Estimates for ideal, clean interfaces

Q: What does surrogate r²SCAN+rVV10 give for P63/mmc V2AlC(0001) on F-43m AlP(111)A (remark: this method failed a lab check: work of separation)?
A: The work per unit area to separate the interface into two free surfaces is 3.24 J/m².

Q: What does surrogate r²SCAN+rVV10 give for hexagonal YSi₂(101̄1) with an orthorhombic Ti₆Ge₅(010) overlayer?
A: The work per unit area to separate the interface into two free surfaces is 2.34 J/m².